Machine-learning estimates, not calculations

Calculations on P42/nmc ZrO2(001) on Pnma GeS(100) with ML-r2SCAN+rVV10 yield a work of interfacial separation of 0.34 J m-2.

Calculations on the Pm-3m Ni3Si(110)/I4/mmm Sr4P2O(101) interface with ML-r2SCAN+rVV10 (remark: this method failed a lab check: work of separation) yield a work of interfacial separation of 2.18 J m-2.

Calculations on I-42d MgGeAs2(110) on I-42d AgAlSe2(110) with ML-r2SCAN+rVV10 yield a work of interfacial separation of 1.18 J m-2.

Calculations on the P6/mmm YB2(10-11)/P2/c ScTaO4(110) interface with ML-r2SCAN+rVV10 (remark: this method failed a lab check: work of separation) yield a work of interfacial separation of 1.39 J m-2.

Calculations on Pm-3m Sc3InN(111) on Pm-3m VIr3(111) with ML-r2SCAN+rVV10 yield a work of interfacial separation of 4.5 J m-2.

Calculations on the Im-3m W(110)/R-3m B6As(01-12) interface with ML-r2SCAN+rVV10 (remark: this method failed a lab check: work of separation) yield a work of interfacial separation of 3.93 J m-2.

Calculations on the Fm-3m YB12(100)/Im-3m W(111) interface with ML-r2SCAN+rVV10 yield a work of interfacial separation of 5.07 J m-2.

With ML-r2SCAN+rVV10, we obtain for the Pm-3m HoRh(110)/I-42d CuBS2(101) interface (remark: this method failed a lab check: work of separation) a work of interfacial separation of 2.23 J m-2.

Calculations on Pa-3 PdSb2(100) on R-3m NaRhO2(10-14) with ML-r2SCAN+rVV10 (remark: this method failed a lab check: work of separation) yield a work of interfacial separation of 1.07 J m-2.

Calculations on the P4_2/mnm RuO2(110)/Cmcm NiB(110) interface with ML-r2SCAN+rVV10 yield a work of interfacial separation of 2.12 J m-2.

With ML-r2SCAN+rVV10, we obtain for the I4_1/amd TiO2(112)/Cmcm Ta3N5(110) interface a work of interfacial separation of 1.09 J m-2.

Calculations on the Pm-3m NdZn(100)/Fm-3m LuS(100) interface with ML-r2SCAN+rVV10 yield a work of interfacial separation of 2.02 J m-2.

Calculations on the Pnma NiGe(101)/P6_3/mmc BaAgP(0001) interface with ML-r2SCAN+rVV10 (remark: this method failed a lab check: work of separation) yield a work of interfacial separation of 1.02 J m-2.

Calculations on the Im-3m V(100)/Pm-3m HoTl(110) interface with ML-r2SCAN+rVV10 yield a work of interfacial separation of 2.89 J m-2.

Calculations on the Fm-3m LaMg3(110)/R-3c Al2O3(01-12) interface with ML-r2SCAN+rVV10 (remark: this method failed a lab check: work of separation) yield a work of interfacial separation of 1.3 J m-2.

With ML-r2SCAN+rVV10, we obtain for the Fm-3m DyH2(111)/Pa-3 RuTe2(110) interface (remark: this method failed a lab check: work of separation) a work of interfacial separation of 1.61 J m-2.

With ML-r2SCAN+rVV10, we obtain for the ZrO2(001) (tetragonal zirconia structure)–Tl(0001) interface (remark: this method failed a lab check: a work of adhesion's change between two substrates) a work of separation (WoS) of 0.47 J m-2.

With ML-r2SCAN+rVV10, we obtain for the Fm-3m ThO2(110)/Fm-3m NiO(100) interface a work of interfacial separation of 1.14 J m-2.

Calculations on P63/mmc Mo2GaC(10-10) on Pm-3m PrHg(110) with ML-r2SCAN+rVV10 yield a work of interfacial separation of 2.02 J m-2.

With ML-r2SCAN+rVV10, we obtain for the Pm-3m FeRh(111)/Fm-3m NbN(100) interface a work of interfacial separation of 2.64 J m-2.

With ML-r2SCAN+rVV10, we obtain for the Fd-3m LaRh2(111)/I4/m Ti5Se4(100) interface a work of interfacial separation of 1.82 J m-2.

With ML-r2SCAN+rVV10, we obtain for the P4/mbm YB4(100)/Pm-3m RuAl(110) interface a work of interfacial separation of 3.04 J m-2.

Calculations on the Fm-3m Ir(111)/P4/mcc NbTe4(100) interface with ML-r2SCAN+rVV10 yield a work of interfacial separation of 1.59 J m-2.

With ML-r2SCAN+rVV10, we obtain for Im-3m Li(110) on Pbam Y4C5(110) a work of interfacial separation of 1.44 J m-2.